Rough figures, taken from calculations and perturbed at random

1. diamond cubic Si in Fd-3m, substitutional S on the Si site directly beside B on the Si sublattice: approximate HSE06 ε(+1/0) − E_V 0.66 eV
2. α-Al2O3, complex of a Si_Al substitution and a Ti_Al substitution: approximate HSE06 E(-2/-3) − E_VBM 7.44 eV
3. wurtzite GaN, As on N's site next to Cd on Ga's site: approximate HSE06 (remark: As_N–Cd_Ga can rearrange into a lower defect) +1/0 thermodynamic level (from VBM) 0.21 eV
4. wurtzite AlN in P63mc, Ca on Al's site next to S on N's site: approximate HSE06 (remark: at or just beyond a band edge in HSE06) energy of the 0/-1 transition above the valence band top 5.63 eV